Output of a DFT surrogate for real and hypothetical materials (not first-principles results)

We ran ML-r2SCAN on Hg6Ti2O7 (C2/m, monoclinic) (at 300 K) and found that its median MFP of heat-carrying phonons is 12.8 nm.
When Rb4As2O7 (P-1, triclinic) (at 300 K) is calculated with ML-r2SCAN, the median MFP of heat-carrying phonons is 4.9 nm.
We ran ML-r2SCAN on YNbO4 (P2/c, monoclinic) (at 300 K) and found that its median MFP of heat-carrying phonons is 19.9 nm.
When Ra2SnSe3F2 (Pnma, orthorhombic) (at 300 K) is calculated with ML-r2SCAN, the median MFP of heat-carrying phonons is 29.2 nm.
We ran ML-r2SCAN on Cd2OTe (I-42d, tetragonal) (at 300 K) and found that its median MFP of heat-carrying phonons is 33.4 nm.
When Cs2MnO3 (C2/m, monoclinic) (at 300 K) is calculated with ML-r²SCAN+U, the median MFP of heat-carrying phonons is 5.4 nm.
We ran ML-r2SCAN on Gd6MoO12 (R-3, rhombohedral) (at 300 K) and found that its median MFP of heat-carrying phonons is 40 nm.
We ran ML-r²SCAN+rVV10 on AgCd2ScSe2S2 (Cm) (at 300 K) and found that its median MFP of heat-carrying phonons is 7.0 nm.
We ran ML-r2SCAN on BaAlF5 (C2/c, monoclinic) (at 300 K) and found that its median MFP of heat-carrying phonons is 4.2 nm.
When MgBeTe2 (R3m, rhombohedral) (at 300 K) is calculated with ML-r²SCAN+rVV10, the median MFP of heat-carrying phonons is 83 nm.
We ran ML-r²SCAN+U on LuMn4O8 (C2/m, monoclinic) (at 300 K) and found that its median MFP of heat-carrying phonons is 26.4 nm.
When Ba6ReSbPdCl2O12 (P-1, triclinic) (at 300 K) is calculated with ML-r2SCAN, the median MFP of heat-carrying phonons is 12.0 nm.
We ran ML-r2SCAN on GdNbO4 (P2/c, monoclinic) (at 300 K) and found that its median MFP of heat-carrying phonons is 27.0 nm.
We ran ML-r²SCAN+rVV10 on SbScS3 (P2_1/m, monoclinic) (at 300 K) and found that its median MFP of heat-carrying phonons is 44 nm.
When La2PtO4 (P4/ncc, tetragonal) (at 300 K) is calculated with ML-r2SCAN, the median MFP of heat-carrying phonons is 54 nm.
When Mg2Sc2O5 (Pnma, orthorhombic) (at 300 K) is calculated with ML-r2SCAN, the median MFP of heat-carrying phonons is 61 nm.
We ran ML-r2SCAN on SrCaCu(PO4)2 (P-62m, hexagonal) (at 300 K) and found that its median MFP of heat-carrying phonons is 12.9 nm.
We ran ML-r²SCAN+U on Zn2ScTaO6 (P1, triclinic) (at 300 K) and found that its median MFP of heat-carrying phonons is 34.4 nm.
We ran ML-r2SCAN on SnSe2O4 (P2_1/c, monoclinic) (at 300 K) and found that its median MFP of heat-carrying phonons is 23.3 nm.
We ran ML-r2SCAN on Ca2RhHfO6 (P2_1/c, monoclinic) (at 300 K) and found that its median MFP of heat-carrying phonons is 43 nm.
When CdInPS (I2_12_12_1, orthorhombic) (at 300 K) is calculated with ML-r²SCAN+rVV10, the median MFP of heat-carrying phonons is 226 nm.
We ran ML-r²SCAN+U on Mg2CaO4 (Imma) (at 300 K) and found that its median MFP of heat-carrying phonons is 34.4 nm.
When Sr2PS2NO (Fmm2, orthorhombic) (at 300 K) is calculated with ML-r2SCAN, the median MFP of heat-carrying phonons is 21.1 nm.
We ran ML-r2SCAN on LiNaEuTaO5 (I4_1md, tetragonal) (at 300 K) and found that its median MFP of heat-carrying phonons is 42 nm.